1. cubic N (Fd-3m), substitutional C dopant (CN): ML-r2SCAN (remark: further charges may be stable) (+1/0) level relative to the valence band maximum 1.1 eV
2. trigonal Ba$_6$ZnRu$_2$O$_{12}$ (P31m), for T = 300 K: ML-r2SCAN κ$_L$ (isotopically pure) 2.2 W/m-K
3. orthorhombic Ba$_5$SiO$_4$F$_6$ (Pbam): ML-r2SCAN effective mass of a hole (m*$_h$) 6 m0
4. Ca3Cr3V2O16 (P1): ML-r²SCAN+U shear modulus 33 GPa
5. amorphous Al$_{0.57}$Mg$_{0.43}$O$_{1.285}$: ML-r²SCAN+rVV10 (remark: a learned potential made the glass) energy of formation -3.1 eV per atom
6. MoSSe monolayer (S side down)/As(01-12) interface: ML-r²SCAN+rVV10 unrelaxed work of separation W$_{sep}$ 0.4 J/m2
7. YAl7In2N10 (Pna21), interstitial H, in the growth that favours it most: ML-r²SCAN with HSE06 band edges (remark: further charges may be stable) formation energy with the Fermi level at midgap 0.9 eV
8. AlAs(001)/TaC interface: ML-r2SCAN specific interfacial energy 1.5 J/m2
9. tetragonal CsKCa$_2$Sb$_2$ (P4mm): ML-r²SCAN+rVV10 CBM effective mass 0.6 m0
10. orthorhombic KAuCO$_3$ (Ibca): ML-HSE06 ion-clamped dielectric constant 3.0
11. amorphous B$_{32}$Co$_{59}$Mo$_9$: ML-r2SCAN (remark: a learned potential made the glass; the modulus is about 15% above a fully relaxed glass's) E 215 GPa
12. trigonal Ag$_5$F (P-3m1): ML-r2SCAN predicted electronic band gap 0.0 eV